# A fitted model's guesses for real and hypothetical materials (not simulated directly)

[ML-HSE06 with spin–orbit coupling] In0.6875Ga0.3125P/MgSe0.9375Te0.0625 on InP(001) (remark: this method failed a lab check): valence band offset of In0.6875Ga0.3125P with respect to MgSe0.9375Te0.0625 = 1.1 eV
[ML-DFT (r2SCAN)] ordered Ta7W0.5Mo0.5 (space group P4/mmm): resistivity ρ at 300 K = 15 μΩ cm
[ML-r2SCAN+rVV10] ordered TbSb0.5As0.5 (space group P4/nmm): rigidity modulus = 46 GPa
[ML-r2SCAN+U] Mn3 O4 Rb2 (space group C2/c): valence-band hole effective mass = 5 m_0
[ML-DFT (r2SCAN)] Ca1 Cu1 In4(100) surface (space group Pmma): workfunction = 3.9 eV
[ML-r2SCAN+rVV10] Ba22ScMn7NiSe31 (space group P-43m), Ba and Mn on each other's sites, charge: 0: energy cost of swapping two nearby atoms = 2.0 eV
[ML-DFT (r2SCAN)] amorphous TaBTe (atomic ratio Ta:B:Te = 25:54:21) (remark: a learned potential made the glass): static relative permittivity ε_r = 17
[ML-r2SCAN+rVV10] Al1 Bi1 O1(001) surface (space group P2/c): γ_surf = 0.4 J/m2
[ML-r2SCAN+rVV10 with HSE06 band edges] Cmcm ScGe2(021) on I41/amd GdVO4(110) (remark: this method failed a lab check; 4f levels left out): electron injection barrier = 0.4 eV
[ML-r2SCAN+rVV10] C4H16N10O6Ge (space group P-1): CBM effective mass = 7 m_0
[ML-r2SCAN+rVV10] amorphous GeAsS (atomic ratio Ge:As:S = 11:59:30) (remark: a learned potential made the glass): Young modulus = 23 GPa
[ML-DFT (r2SCAN)] Y3BeSiGe4 (space group P-6c2) (remark: without LO-TO splitting): highest Γ-point phonon frequency = 512 1/cm